This document contains no calculations or measurements, only machine-learned estimates of what each named method would give. Some random noise has been added.

If ML-estimated HSE06 is used for a single Ag interstitial and a single Mg atom replacing Ge on neighbouring sites in germanium, the resulting complex binding energy (sum of the two neutral formation energies minus that of the neutral pair) is 2.4 eV.
Modelling Sr occupying one Si site as a nearest neighbour of Hf at an interstitial site in zircon, ZrSiO4 with ML-estimated HSE06, one finds that the neutral binding energy (referenced to the two isolated neutral defects, positive if pairing is favoured) is 9.7 eV.
With the ML-estimated HSE06 functional, the complex binding energy (sum of the two neutral formation energies minus that of the neutral pair) for the first-neighbour pair formed by one B atom in an interstitial position and the Ca-on-B substitution in BN (P63/mmc) works out to 8.8 eV.
Checked the ML-estimated HSE06 pair binding energy (neutral charge states, negative if unbound) for the nearest-neighbour configuration of Au occupying one Si site and one Zn atom in place of a host Ge atom in SiGe (F-43m) and got 1.15 eV.
For silicon containing interstitial Nb attached to a single Ge3V defect, the trap binding energy (last interstitial only, all species neutral, positive if trapped) expected from ML-estimated HSE06 is 2.7 eV.
The predicted interfacial work of separation for YF3(010) (β-YF3 structure) covered first with 12.0 Zr atoms per square nanometre and then with Nb(110) (remark: not checked against measurements), using ML-estimated r2SCAN, is 0.5 J/m².
For the centre in SiGe (F-43m) resulting from the capture of an interstitial Mn atom by a single Ge vacancy, ML-estimated HSE06 gives the neutral binding energy (referenced to the two isolated neutral defects, positive if pairing is favoured) as 3.1 eV.
The ML-estimated HSE06 number for the pair stabilization energy (energy saved by combining two neutral defects into a neutral complex) of a pair of adjacent defects in SiGe, ordered as zinc blende (the real alloy is random) comprising the Ta interstitial and Mn at an interstitial site is 1.29 eV.
